Surrogate-model predictions for known or invented materials (not simulated directly)

Strontium-site holmium in Aurivillius-phase Bi₂Nb₂O₉Sr (space group Cmc2₁, orthorhombic) was studied in ML-DD-RSH-CAM (remark: further charges may be stable; 4f levels left out), where its transition level above valence band (+1/0) equals 4.1 eV. A vacant oxygen site in monoclinic gadolinium tantalum oxide (GdTaO₄) (space group C2/c, monoclinic) was studied in ML-r2SCAN with HSE06 band edges (remark: further charges may be stable), where its transition level above valence band (+1/0) equals 3.9 eV. Nitrogen-site carbon in hexagonal molybdenum nitride (MoN₂) (space group P6₃/mmc, hexagonal) was studied in ML-DFT-HSE06 (remark: further charges may be stable), where its transition level above valence band (+1/0) equals 0.0 eV. Copper-site magnesium in tetragonal AsCuGa₂Se₂ (space group I-4m2, tetragonal) was studied in ML-DFT-HSE06 (remark: further charges may be stable), where its transition level above valence band (+1/0) equals 0.9 eV. Within ML-DFT-HSE06, Ta on Al's site in AlTiTaO6 (space group Pc) (remark: further charges may be stable) is found to have a transition level above valence band (+1/0) of 3.7 eV. Within ML-r2SCAN with HSE06 band edges, a vacant sulfur site in tetragonal La₄O₁₂S₃Si₃Tl₂ (space group I4₁/amd, tetragonal) (remark: further charges may be stable) is found to have a transition level above valence band (+1/0) of 2.2 eV. Within ML-r2SCAN with HSE06 band edges, oxygen-site chlorine in X1 phase O₅SiY₂ (remark: further charges may be stable) is found to have a transition level above valence band (+1/0) of 5.6 eV. A carbon antisite on the tellurium site in orthorhombic CSr₃Te (space group Pnma, orthorhombic) was studied in ML-DFT-HSE06 (remark: further charges may be stable), where its transition level above valence band (+1/0) equals 0.6 eV.